# Approximate values from a learned model for known or invented materials

Calculations on Ba36 Mg5 Ru2 Zn20 (space group P3m1) with ML-r2SCAN yield a bulk modulus B0 of 16 GPa. With ML-RPBE, we obtain for the Te12 Ti1 V2(011̄2) surface (space group P3m1) a H adsorption energy (RPBE) of 0.3 eV. Calculations on amorphous GaSnSiOx (Ga:Sn:Si = 45:36:19) with ML-r2SCAN+rVV10 (remark: a learned potential made the glass) yield a formation energy relative to the pure elements of -2.1 eV/atom. Calculations on Au1 Ba1 Se6 Ti2 (space group Amm2) with ML-r2SCAN+rVV10 yield an ωp of 1.9 eV. Calculations on Pd on Sr's site in SrO3 (space group Aea2) with an ML model of the study of a defect (r2SCAN, against HSE06's band edges, with one trapped carrier's self-interaction removed) (remark: further charges may be stable) yield an E_form (mid-gap Fermi level, growth conditions favoring the defect) of 1.2 eV. With ML-r2SCAN, we obtain for Ca2ZnN2 (space group I4/mmm) an electronic part of the relative permittivity (εel) of 5.8. With ML-r2SCAN+rVV10, we obtain for Co1 La1 Ni3 Ru4 (space group P3m1) a predicted band gap of 0.0 eV. Calculations on Cu1 S16 Tl1 Zn14 (space group I4̄2m) with ML-HSE06 yield an electronic part of the relative permittivity (εel) of 5.6. Calculations on Cu1 Ge6 Sr2 (space group Amm2) with ML-r2SCAN+rVV10 yield a shear modulus of 40 GPa. Calculations on amorphous W–C (47 at.% W and 53 at.% C) with ML-r2SCAN (remark: a learned potential made the glass; the modulus is about 15% above a fully relaxed glass's) yield a modulus of elasticity of 254 GPa. With ML-r2SCAN+rVV10, we obtain for Ni6H15BrO8 (space group P21) a mh of 11 m0. Calculations on H₂GeCS₄ (space group I4̄) with ML-r2SCAN yield an electronic part of the relative permittivity (εel) of 4.6. Calculations on amorphous SiO2/HfO2 with an oxide layer of 75% Ga and 25% Ce with ML-r2SCAN (remark: a learned potential made the glass; this method failed a lab check; the HfO2 is largely crystalline) yield a ΔVT of -0.11 V. With ML-r2SCAN+rVV10, we obtain for the NiAl(110)/sinoite-type Si₂N₂O(010) interface (remark: this method failed a lab check) an ideal work of separation of 1.9 J/m². With ML-r2SCAN, we obtain for NiSi3 on amorphous HfO2 (remark: a learned potential made the glass; this method failed a lab check) an effective work function of 3.8 eV. With ML-r2SCAN+rVV10 with HSE06 band edges, we obtain for the HfTe₃(001)/Nb₂O₅(100) interface (remark: this method failed a lab check) a Schottky barrier height for electrons of 0.7 eV. With ML-RPBE, we obtain for the La3 N5 Ru1(1 1 3) surface (space group P4/ncc) a Cl adsorption energy (RPBE) of -2.1 eV. With ML-PBEsol, we obtain for the (110) surface of Zr5ZnN3 (space group P-1) a vacuum work function of 3.3 eV. With ML-r2SCAN, we obtain for crystalline Hf₃WN₄/a-HfO₂ (remark: a learned potential made the glass) an unrelaxed W_sep of 1.4 J/m². Calculations on CuZn(110) on BiOCl(001) (matlockite structure) with ML-r2SCAN+rVV10 with HSE06 band edges yield a Schottky barrier height for electrons of 0.2 eV. Calculations on Ba1 Cu1 Gd1 Te3 (space group Cmcm) with ML-r2SCAN+rVV10 (remark: without LO-TO splitting) yield a highest-frequency Γ mode without LO–TO splitting of 155 cm-1. Calculations on CdC2O4 (space group P21/c) with ML-DD-r2SCANH yield a predicted band gap of 7.1 eV. With ML-r2SCAN, we obtain for Al6Co2Si3 (space group Cm) a bulk modulus B0 of 125 GPa. With ML-r2SCAN, we obtain for Li1 Na1 O7 Ti3 (space group Fmmm) a me* of 1.6 m0. With ML-r2SCAN, we obtain for the Ca1 Cd2 O4 Ra1(101̄0) surface (space group P6̄2c) a γ_surf of 0.8 J/m². With ML-r2SCAN, we obtain for amorphous Co–Sc–Si (60 at.% Co, 17 at.% Sc and 23 at.% Si) (remark: a learned potential made the glass) a formation energy relative to the pure elements of -0.3 eV/atom. With ML-r2SCAN, we obtain for La5Si3 on 4H-SiC(0001) an interfacial energy γ of 1.5 J/m². Calculations on Ho1 Mn1 P1 S1 (space group Pnma) with ML-r2SCAN+rVV10 yield a me* of 0.8 m0. With ML-r2SCAN+rVV10, we obtain for amorphous zinc silicon germanium oxide (Si/(Zn+Si+Ge) = 0.16, Ge/(Zn+Si+Ge) = 0.07) (remark: a learned potential made the glass) a modulus of elasticity of 85 GPa. With ML-HSE06, we obtain for the O12 Pb3 Yb4(0 1 0) surface (space group P1̄) (from the bulk band edges) an ionization potential of 7.2 eV. Calculations on Ba2 Br9 I4 P3 Sn6 (space group P1̄) with ML-HSE06 yield a predicted band gap of 1.8 eV. Calculations on the junction between AlₓGa₁₋ₓSb (x = 0.9375) and In₀.₃₇₅Al₀.₆₂₅As₀.₆₂₅Sb₀.₃₇₅ grown on InAs(001) with ML-HSE06 + SOC (remark: this method failed a lab check) yield a conduction band lineup (In₀.₃₇₅Al₀.₆₂₅As₀.₆₂₅Sb₀.₃₇₅ measured from Al₀.₉₃₇₅Ga₀.₀₆₂₅Sb) of -0.4 eV.